1. Y4MgB3O12 [P-1], oxygen diffusion via vacancies, path: the easiest: ML-r2SCAN on a learned potential's paths migration barrier 0.86 eV
2. Nb2AlC [P63/mmc], Nb migration by the vacancy mechanism, path: the easiest: ML-r2SCAN on a learned potential's paths migration barrier 3.63 eV
3. Ac2InTe [Fm-3m], tellurium diffusion via vacancies, ion charge: -2, path: the easiest: ML-HSE06 on a learned potential's paths migration barrier 1.87 eV
4. Pb2MnTa2O8 [C2/c], diffusion of interstitial lead, ion charge: 2, path: the easiest: ML-r2SCAN+U on a learned potential's paths migration barrier 0.57 eV
5. Ca5Sn2As6 [Pbam], diffusion of interstitial calcium, ion charge: 2, path: the easiest: ML-HSE06 on a learned potential's paths migration barrier 0.72 eV
6. CaAgCoF6 [Pca21], fluorine diffusion via vacancies, ion charge: -1, path: the easiest: ML-r2SCAN+U on a learned potential's paths migration barrier 0.23 eV
7. BaYCuTe3 [Cmcm], diffusion of interstitial copper, ion charge: 1, path: the easiest: ML-HSE06 on a learned potential's paths migration barrier 0.72 eV
8. zinc telluride [C2/m], tellurium diffusion via vacancies, ion charge: -2, path: the easiest: ML-HSE06 on a learned potential's paths migration barrier 1.23 eV